Surrogate-model predictions

Q: What does ML-estimated HSE06 give for the P_N-Zn_Al complex in 2H-AlN?
A: The neutral-state association energy is 1.25 eV.

Q: What does ML-estimated HSE06 give for interstitial fluorine beside arsenic in place of one tin atom in rutile SnO2?
A: The binding energy of the 0 complex is 0.59 eV.

Q: What does ML-estimated HSE06 give for S in place of one O atom beside Be in place of one Si atom in α-quartz SiO2?
A: The energy gain upon Be_Si(+1) + S_O(+1) → Be_Si–S_O(+2) is 6.13 eV.

Q: What does ML-estimated HSE06 give for Ca substituting for Ga next to Mg occupying one Ga site in β-Ga2O3 (C2/m)?
A: The binding energy for E_F pinned at mid-gap is -0.47 eV.

Task: estimate the estimated HSE06 result for the Sn_C-Mn_i complex in diamond.
Answer: pair binding energy (Sn_C(0) + Mn_i(+2) → Sn_C–Mn_i(+2)) 0.63 eV

Q: What does ML-HSE06 give for the 1NN complex of one S atom in place of a host O atom with Hf at a site normally held by In in cubic In2O3?
A: The fixed-charge binding energy (q = +7) is -1.72 eV.

Task: estimate the estimated HSE06 result for the Ti_B-Ti_B pair in cubic BAs.
Answer: energy lowering upon pairing, Ti_B(0) + Ti_B(0) → Ti_B–Ti_B(0) 0.3 eV

Q: What does ML-estimated HSE06 give for an extra H atom between lattice sites as a nearest neighbour of one Cr atom in an interstitial position in wurtzite GaN?
A: The binding energy (positive if they attract) (Fermi level at mid-gap) is 0.04 eV.

Q: What does estimated HSE06 give for interstitial H next to interstitial Na in bulk 2H-WSe2?
A: The charge-conserving binding energy for H_i(0) + Na_i(+1) → H_i–Na_i(+1) is -0.01 eV.

Q: What does ML-HSE06 give for Cu on Si's site next to interstitial N in silicon?
A: The binding energy of the complex formed via Cu_Si(-1) + N_i(0) → Cu_Si–N_i(-1) is 1.53 eV.

Q: What does ML-predicted HSE06 give for a complex of a single Ta atom replacing Ga and Cl at an interstitial site at nearest-neighbour separation in zinc-blende GaAs?
A: The binding energy for Ta_Ga(0) + Cl_i(-1) → Ta_Ga–Cl_i(-1) is 0.69 eV.

Q: What does estimated HSE06 give for a complex of Br on the N site and a Hf_Si substitution in β-Si3N4?
A: The fixed-charge binding energy for Br_N(+2) + Hf_Si(0) → Br_N–Hf_Si(+2) is 0.38 eV.

Q: What does ML-HSE06 give for Sn replacing a Si atom beside substitutional F on the O sublattice in orthorhombic Si2N2O?
A: The binding energy (attraction positive) for F_O(-1) + Sn_Si(0) → F_O–Sn_Si(-1) is 2.1 eV.

Q: What does estimated HSE06 give for the nearest-neighbour pair of the C_Zn substitutional defect and the Li-on-Zn substitution in zinc-blende ZnS (F-43m)?
A: The binding energy (attraction positive) for C_Zn(-2) + Li_Zn(-1) → C_Zn–Li_Zn(-3) is -0.57 eV.

Q: What does estimated HSE06 give for the N-on-O substitution as a nearest neighbour of the Hf vacancy in monoclinic HfO2?
A: The binding energy for E_F pinned at the conduction band's bottom is -1.02 eV.

Q: What does ML-estimated HSE06 give for a complex of Zr on the In sublattice and a single In vacancy at nearest-neighbour separation in zinc-blende InP (F-43m)?
A: The complex binding energy, Zr_In(+1) + v_In(-2) → Zr_In–v_In(-1) is 0.77 eV.